A fitted model's guesses (not first-principles results):

Within ML-r2SCAN+rVV10, Sn2TeSe (R3m) is found to have a heat of formation of -0.33 eV per atom.
Within an ML model of the study of adsorption in HSE06 (starting from r2SCAN's structures), the (131) surface of Ge2C (C2/m) is found to have a HCOO adsorption energy (HSE06) of -1.52 eV.
PbY2Si2Se8 (Cc) was studied in ML-r2SCAN+rVV10, where its B0 equals 36.7 GPa.
Within ML-HSE06 + spin-orbit coupling, the ZnxCd1−xSe (x = 0.0625)/In0.0625Al0.625Ga0.3125As0.6875Sb0.3125 heterojunction grown on InP(001) (remark: this method failed a lab check) is found to have a band offset CBM(In0.0625Al0.625Ga0.3125As0.6875Sb0.3125) − CBM(Zn0.0625Cd0.9375Se) of 1.03 eV.
Within ML-r2SCAN+rVV10, C7H11NO7 (P2_1) is found to have an effective hole mass of 9.1 m_e.
Within ML-r2SCAN+rVV10 with HSE06 band edges, TbAs(100) [Fm-3m] on a ScAlN2(010) [Pmc2_1] [wurtzite (10-10)] substrate (remark: this method failed a lab check; 4f levels left out) is found to have a ΦBn of 2.34 eV.
BaCaP4O12 (Cc) was studied in ML-r²SCAN (remark: without LO-TO splitting), where its highest Γ-point phonon frequency equals 1301 cm⁻¹.
The (1 0 -1) surface of magnesium barium oxide (Mg5BaO6) (C2/m) was studied in ML-r²SCAN, where its IP equals 4.15 eV.
Within ML-r2SCAN+rVV10, amorphous Se-Si-Te-In (33 at.% Si, 25 at.% Te and 6 at.% In, balance Se) (remark: a learned potential made the glass) is found to have an E_form of -0.23 eV per atom.
Within ML-r2SCAN and r2SCAN+rVV10, UNi2O6 (C2/c) is found to have a total (electronic + ionic) dielectric constant of 14.8.
Within ML-r2SCAN+rVV10 with HSE06 band edges, the Sc2O3(110) [Ia-3]/CuGaS2(110) [I-42d] heterojunction is found to have a band offset VBM(Sc2O3) − VBM(CuGaS2) of -2.65 eV.
CoNi2Rh9 (P4/mmm) was studied in ML-r²SCAN, where its estimated band-gap energy equals 0.00 eV.
BaRhSnAl intermetallic (P4/nmm) was studied in ML-r²SCAN, where its heat of formation equals -0.70 eV per atom.
BaSnO3(100) [Pm-3m] grown on NbSe3(10-1) [P2_1/m] was studied in ML-r2SCAN+rVV10 (remark: this method failed a lab check), where its ideal work of separation equals 0.51 J m⁻².
Within ML-HSE06, the (1 1 0) surface of K2PdBr6 (potassium hexabromopalladate(IV)) (Fm-3m) (from the bulk band edges) is found to have an IP of 7.37 eV.
cesium lead fluoride (CsPb2F5) (I4/mmm) was studied in ML-r2SCAN+rVV10, where its CBM effective mass equals 0.61 m_e.
Within ML-RPBE, the (210) surface of ZnIn2SiAs4 (P2221) is found to have an O adsorption energy (RPBE) of 0.17 eV.
The (110) surface of MoPd3 (Pmmn) was studied in an ML model of the study of adsorption in HSE06 (starting from r2SCAN's structures), where its H adsorption energy (HSE06) equals -0.67 eV.
monolayer PbI2 on Pb(111) was studied in ML-r2SCAN+rVV10 with HSE06 band edges (remark: this method failed a lab check), where its ΦBn equals -0.30 eV.
Within ML-RPBE, the (221) surface of W3Ru (Fm-3m) is found to have an O adsorption energy (RPBE) of -1.57 eV.
Within ML-HSE06, TiPS3 (C2/m) is found to have an ε∞ of 6.84.
Within ML-r²SCAN, a stack with a mixed oxide of barium (50%) and thallium (50%) between amorphous SiO2 and amorphous HfO2 at a coverage of 10.9×10¹⁴ cations/cm² (remark: a learned potential made the glass; this method failed a lab check; the HfO2 is largely crystalline) is found to have a threshold voltage shift of -1.284 V.
K2PbP4O12 (I-4) was studied in ML-r²SCAN, where its modulus of elasticity in shear equals 19.1 GPa.
Within ML-r²SCAN, amorphous SiO2/HfO2 with an oxide layer of 75% Tc and 25% Te (remark: a learned potential made the glass; this method failed a lab check; the HfO2 is largely crystalline) is found to have a threshold voltage shift of -0.337 V.
Within ML-r2SCAN+rVV10, RbSCN (Pnma) is found to have a B0 of 17.1 GPa.
Within ML-r²SCAN, Rb2Sr3Zr3Os5O26 (P-31c) is found to have a heat of formation of -2.09 eV per atom.
Within ML-RPBE, the (1 0 0) surface of Ni9Pt intermetallic (P4/m) is found to have an E_surf of 1.99 J m⁻².
the CaSnO3(001)–CuZn(110) interface was studied in ML-r2SCAN+rVV10 (remark: this method failed a lab check), where its ideal work of separation equals 1.43 J m⁻².
the HfN(110)–In(101) interface was studied in ML-r2SCAN+rVV10 (remark: this method failed a lab check), where its ideal work of separation equals 2.25 J m⁻².
C12H10Cl3As (C2/c) was studied in ML-r2SCAN+rVV10, where its CBM effective mass equals 3.4 m_e.
Within ML-HSE06, Tl8SeSBr4 (I-4) is found to have an estimated band-gap energy of 1.86 eV.
Within ML-r2SCAN+U, Fe4Sn2P2Cl2O13 (P-1) is found to have an effective hole mass of 19.4 m_e.